compound, symmetry, system, functional, remark, result
monoclinic SnGe2O5, "P2_1/c, No. 14", "V_Sn^0, Sn-rich conditions", ML-DFT-r2SCAN, -, defect formation enthalpy ΔH_f 3.32 eV
tetragonal Cs2BaPa2O7, "I4/mmm, No. 139", -, ML-DFT-r2SCAN, -, ε_s 18.7
amorphous Ni75Y19Ta6, -, -, ML-DFT-r2SCAN, a learned potential made the glass, formation energy per atom -0.19 eV per atom
triclinic Ga5Cu2Sn6Au3, "P-1, No. 2", -, ML-DFT-r2SCAN, -, ω_p 5.68 eV
monoclinic K2MgF4, "C2/m, No. 12", -, ML-DFT-r2SCAN, -, formation energy per atom -3.38 eV per atom
YTh2O3, P63mc, (10-12) surface, ML-DFT-r2SCAN, -, surface energy γ 1.11 J/m^2
Cmcm Pd3S(001) on P63/m Si3As4(10-10), -, -, ML-r2SCAN+rVV10 with HSE06 band edges, this method failed a lab check, n-type Schottky barrier height 0.87 eV
monoclinic CsNaCoCl4, "P2_1/m, No. 11", -, ML-r2SCAN+U, without LO-TO splitting, highest Γ-point phonon frequency 325 cm⁻¹
TiN(100)–single-layer MoSi2N4 interface, -, -, ML-r2SCAN+rVV10, -, work per unit area to rigidly separate the interface 0.53 J/m^2
cubic SrN2O6(100)/cubic InP(100) interface, -, -, ML-r2SCAN+rVV10, this method failed a lab check, work of interfacial separation 0.42 J/m^2
Be(0001) in contact with LaGaO3(010), -, -, ML-r2SCAN+rVV10 with HSE06 band edges, -, n-type Schottky barrier height 2.13 eV
amorphous Ge55As21Te24, -, -, ML-DFT-r2SCAN, a learned potential made the glass, zero-frequency dielectric constant 25.7
orthorhombic Cr4InC2, "Cmcm, No. 63", -, ML-DFT-r2SCAN, -, room-temperature resistivity 76 micro-ohm cm
AgMg(110) in contact with CaTiO3(001), -, -, ML-r2SCAN+rVV10 with HSE06 band edges, -, n-type Schottky barrier height 0.10 eV
orthorhombic ScCoGa2, "Cmcm, No. 63", -, ML-DFT-r2SCAN, -, compression modulus 114 GPa
largely disordered TaY/amorphous Al2O3 gate stack, -, -, ML-DFT-r2SCAN, a learned potential made the glass, unrelaxed W_ad 4.37 J/m^2